# A fitted model's guesses (not calculations)

ML-r2SCAN+U predicts that GaCrMo2S8 in Cm has a bulk modulus of 37.9 GPa.

ML-r²SCAN gives Mn₂Te₃ in P2₁/m a bulk modulus of 33.5 GPa.

ML-r2SCAN+rVV10 predicts that Ge₂AsTe₆ in C2/c has a bulk modulus of 27.3 GPa.

ML-r2SCAN+rVV10 predicts that Ti3Si in P63/mmc has a bulk modulus of 137 GPa.